Machine-learning estimates, not calculations

According to ML-estimated r2SCAN+rVV10, cubic PtAs2(100) on top of tetragonal InGaAs2(100) [zincblende (110)] has a work of interfacial separation of 1.3 J/m2.
At the ML-estimated r2SCAN+rVV10 level, hexagonal ThIr5(0001) on top of cubic LaRh2(111) shows a work of interfacial separation of 4.3 J/m2.
At the ML-estimated r2SCAN+rVV10 level, tetragonal CuInS2(101) on top of cubic Ge(110) shows a work of interfacial separation of 1.2 J/m2.
At the ML-estimated r2SCAN+rVV10 level, cubic YMg(100) on top of cubic InP(100) (remark: this method failed a lab check: work of separation) shows a work of interfacial separation of 3.3 J/m2.
At the ML-estimated r2SCAN+rVV10 level, hexagonal TaB2(10-11) on top of tetragonal CrO2(110) shows a work of interfacial separation of 1.9 J/m2.
According to ML-estimated r2SCAN+rVV10, tetragonal Pd4Se(100) on top of cubic YPt2(110) has a work of interfacial separation of 3.5 J/m2.
At the ML-estimated r2SCAN+rVV10 level, the Li(110)/Al-ended Ta2AlC(0001) interface (remark: this method has passed no lab check, and failed one on pairs that react) shows a work of separation (WoS) of 1.9 J/m2.
According to ML-estimated r2SCAN+rVV10, I4/mmm MoSi2(001) on I4/mcm Mo5Si3(110) has a work of interfacial separation of 3.7 J/m2.
According to ML-estimated r2SCAN+rVV10, cubic InAs(110) on top of cubic BN(110) has a work of interfacial separation of 0.5 J/m2.
According to ML-estimated r2SCAN+rVV10, orthorhombic NiB(010) on top of cubic Cu(110) has a work of interfacial separation of 3 J/m2.
According to ML-estimated r2SCAN+rVV10, Pm-3m BaNbO3(111) on P63/mmc La(0001) has a work of interfacial separation of 2.2 J/m2.
At the ML-estimated r2SCAN+rVV10 level, I-4 Ni3P(100) on Pm-3m CoAl(100) shows a work of interfacial separation of 4.7 J/m2.
At the ML-estimated r2SCAN+rVV10 level, orthorhombic BaPd(111) on top of tetragonal MnAl(001) shows a work of interfacial separation of 1.9 J/m2.
At the ML-estimated r2SCAN+rVV10 level, cubic CsH(110) on top of tetragonal CuGaSe2(110) shows a work of interfacial separation of 0.4 J/m2.
At the ML-estimated r2SCAN+rVV10 level, cubic SrTiO3(110) on top of orthorhombic Bi2SiO5(110) shows a work of interfacial separation of 1.2 J/m2.
At the ML-estimated r2SCAN+rVV10 level, the Sc(0001)/LiCl(001) interface (remark: this method failed a lab check: a work of adhesion's change between two substrates) shows a work of separation (WoS) of 0.6 J/m2.